{"formula": "orthorhombic Mg₃BeS₄", "sg": "Pmn2₁", "xc": "ML-r²SCAN, quasi-harmonic to first order", "r²SCAN orientation-averaged coefficient of linear thermal expansion at room temperature [×10⁻⁶ K⁻¹]": 6.2}
{"formula": "Mg2HgCdS4", "sg": "I-42m", "case": "Ni on Mg's site, in the growth that favours it most", "xc": "ML-r²SCAN with HSE06 band edges", "remark": "further charges may be stable", "E_form (EF at midgap) [eV]": 0.54}
{"formula": "trigonal Y₆AgAl₅", "sg": "P3̄m1", "xc": "ML-r²SCAN", "shear elastic modulus [GPa]": 34.8}
{"formula": "monoclinic Zn₂Sc₂O₅", "sg": "P2₁", "xc": "ML-r²SCAN, with HSE06's ε∞", "low-frequency dielectric constant": 14.8}
{"formula": "tetragonal RuCd₂Sb", "sg": "P4₂/mnm", "case": "V_Cd× defect, Cd-rich", "xc": "ML-r²SCAN", "E_f [eV]": 1.35}
{"formula": "Al(111) deposited on CoSi₂(110)", "xc": "ML-r²SCAN+rVV10", "remark": "this method failed a lab check", "work of separation [J/m2]": 2.72}
{"formula": "(221) cubic VCrFeGe surface", "sg": "F4̄3m", "xc": "ML-r²SCAN", "work function Φ [eV]": 4.08}
{"formula": "tetragonal Sr₂Pt₄SiSb₃", "sg": "P4̄m2", "xc": "ML-r²SCAN", "free-carrier plasma frequency [eV]": 4.52}
{"formula": "trigonal Fr₂LiCrF₆", "sg": "P3̄m1", "xc": "ML-r²SCAN+U", "remark": "without LO-TO splitting", "ω_max(Γ) [cm⁻¹]": 591}
{"formula": "InBSb2", "sg": "I-42d", "case": "C on Sb's site, in the growth that favours it most", "xc": "ML-r²SCAN+rVV10 with HSE06 band edges", "remark": "further charges may be stable", "E_form (EF at midgap) [eV]": 2.67}
{"formula": "bilayer AlF4", "xc": "ML-r²SCAN+rVV10", "remark": "this method failed a lab check", "work of separation [J/m2]": 0.330}
{"formula": "Sr₃Ir gate electrode on a-SiO₂", "xc": "ML-r²SCAN", "remark": "a learned potential made the glass; this method failed a lab check", "effective workfunction Φ_eff [eV]": 2.86}
{"formula": "trigonal SiMo₃O₈", "sg": "P3m1", "xc": "ML-HSE06", "predicted E_gap [eV]": 2.02}
{"formula": "Er2Ti2O5Se2", "sg": "P-3m1", "xc": "ML-HSE06", "remark": "4f levels left out", "predicted E_gap [eV]": 1.05}
{"formula": "trigonal BaMg₂Bi₂(101̄1)/cubic BAs(111)B interface", "xc": "ML-r²SCAN+rVV10 with HSE06 band edges", "band offset VBM(BaMg₂Bi₂) − VBM(BAs) [eV]": 0.13}
{"formula": "CoAl(110) on BaO(001) (rock salt structure)", "xc": "ML-r²SCAN+rVV10", "remark": "this method failed a lab check", "work of separation [J/m2]": 0.86}
{"formula": "rhombohedral SbVS₂", "sg": "R3̄m", "xc": "ML-r²SCAN", "free-carrier plasma frequency [eV]": 4.65}
{"formula": "Tc₃Ni gate electrode on a-Al₂O₃", "xc": "ML-r²SCAN", "remark": "a learned potential made the glass; this method failed a lab check", "effective workfunction Φ_eff [eV]": 4.31}
{"formula": "orthorhombic C₅H₈Br₂O₅", "sg": "Cmme", "xc": "ML-r²SCAN+rVV10", "CBM effective mass [m0]": 4.7}
{"formula": "amorphous Al51As44Sr5 oxynitride with 40% N", "xc": "an ML model of a learned potential", "density [g/cc]": 3.74}
{"formula": "orthorhombic ordered Hg₀.₂₅Cd₀.₇₅S", "sg": "Pmn2₁", "case": "Sᵢ defect, in the growth that favours it most", "xc": "ML-r²SCAN+rVV10 with HSE06 band edges", "remark": "further charges may be stable", "E_form (EF at midgap) [eV]": 1.40}
{"formula": "TaRh₃/3C-SiC(110) interface", "xc": "ML-r²SCAN with HSE06 band edges", "remark": "this method failed a lab check", "Ec − EF at the interface [eV]": 0.75}
{"formula": "monoclinic Li₂CaB₆Te₂", "sg": "Cm", "case": "V_Ca defect, in the growth that favours it most", "xc": "ML-r²SCAN with HSE06 band edges", "remark": "further charges may be stable", "E_form (EF at midgap) [eV]": 1.57}
{"formula": "cubic Na₂Al₇AgO₁₂", "sg": "F4̄3m", "xc": "ML-r²SCAN, without spin-orbit coupling, over all directions", "CBM effective mass [m0]": 0.46}